{"compound": "glassy Nb₉₄As₆", "method": "ML-r2SCAN+rVV10", "remark": "a learned potential made the glass", "formation energy [eV/atom]": 0.05}
{"compound": "TaVWMo", "space_group": "P4mm", "method": "ML-DFT (r2SCAN)", "formation energy [eV/atom]": -0.09}
{"compound": "crystalline AlRu on amorphous HfSiO4", "method": "ML-DFT (r2SCAN)", "remark": "a learned potential made the glass", "unrelaxed work of separation [J/m²]": 1.46}
{"compound": "AlAmGd₃InO₉", "space_group": "Pnma", "method": "ML-hybrid DFT (HSE06)", "electronic permittivity": 4.10}
{"compound": "Ho2Pd2Pb", "space_group": "Amm2", "method": "ML-DFT (r2SCAN)", "plasma frequency [eV]": 4.01}
{"compound": "rubidium thallium cadmium sulfide (RbTlCdS₃)", "space_group": "Cc", "system": "S vacancy (V_S), Δμ at the growth limit of lowest defect ΔH_f", "method": "ML-r2SCAN with HSE06 band edges", "remark": "further charges may be stable", "formation energy with Fermi level in mid gap [eV]": 0.88}
{"compound": "Al₃GaS₄Se₂", "space_group": "Cm", "method": "ML-DFT (r2SCAN)", "formation energy [eV/atom]": -1.06}
{"compound": "P-6m2 WC(10-10) on Pm-3m ScPd3(100)", "method": "ML-r2SCAN+rVV10", "remark": "this method failed a lab check", "work of separation [J/m²]": 4.24}
{"compound": "calcium tungsten indium arsenide (Ca₃WInAs₅)", "space_group": "R3̄c", "method": "ML-DFT (r2SCAN)", "shear modulus [GPa]": 28.0}
{"compound": "Ba0.5Sr0.5ZrO3/SrSnO3 on Ba0.5Pb0.5Zr0.5Sn0.5O3(001)", "method": "an ML model of a dielectric-dependent hybrid with spin–orbit coupling", "remark": "this method failed a lab check", "electron barrier from the first layer into the second [eV]": -1.78}
{"compound": "C49 ZrSi₂ (010) grown on cubic LaB₆ (111), lattice match 2", "method": "ML-r2SCAN+rVV10", "remark": "this method failed a lab check", "work of separation [J/m²]": 2.28}
{"compound": "potassium terbium sulfide (KTbS₂)", "space_group": "R3̄m", "system": "substitutional F on the S site (F_S)", "method": "ML-r2SCAN+rVV10 with HSE06 band edges", "remark": "further charges may be stable; 4f levels left out", "transition level above valence band (+1/0) [eV]": 3.14}